Machine-learning estimates for real and hypothetical materials (not first-principles results).

Q: What does ML-r²SCAN+rVV10 give for a Cs (100)/SnO2 (100) junction (remark: this method failed a lab check)?
A: The work of separation is 1.2 J/m².

Q: What does ML-DFT-r2SCAN give for Mo in Ni at 750 K?
A: The free energy of segregation to grain boundaries is -0.3 eV.

Q: What does ML-r²SCAN+rVV10 give for the Rh (100)–ZrNCl monolayer interface?
A: The unrelaxed work of separation is 0.5 J/m².

Q: What does ML-r²SCANh give for BaPbTi2O6 (No. 156)?
A: The energy of formation is -3.0 eV per atom.

Task: estimate the ML-r²SCAN with HSE06's shift result for amorphous As7Se66S27 (remark: a learned potential made the glass; this method failed a lab check).
Answer: predicted Tauc gap 1.7 eV

Q: What does an ML model of the study of a defect (r²SCAN, against HSE06's band edges) give for interstitial H in SiC (P63mc) (remark: further charges may be stable)?
A: The defect's formation energy in mid-gap, under the growth that favours it is 3.0 eV.

Task: estimate the ML-r²SCAN+rVV10 result for the ZrTe2–BiOBr monolayer interface.
Answer: unrelaxed work of separation 0.2 J/m²

Task: estimate the ML model of a dielectric-dependent hybrid + spin-orbit coupling result for the interface of KNbO3 with LaY0.25Sc0.75O3, pseudomorphic on BaTiO3(001) (remark: this method failed a lab check).
Answer: electron barrier from the first layer into the second 3.4 eV

Q: What does ML-DFT-r2SCAN give for the (001) face of Ba3PdPb4 (No. 59)?
A: The work function is 2.3 eV.

Task: estimate the ML-r²SCAN+rVV10 with HSE06 band edges result for ScNi2 (100) on SnO (001) (remark: this method failed a lab check).
Answer: electron barrier -0.1 eV

Q: What does ML-DFT-r2SCAN give for the (102) face of AgCNH2S2 (No. 129)?
A: The surface energy is 0.1 J/m².

Q: What does ML-r²SCAN+rVV10 give for a cubic CdS (100)/Cr3C2 (001) junction (remark: this method failed a lab check)?
A: The work of separation is 2.7 J/m².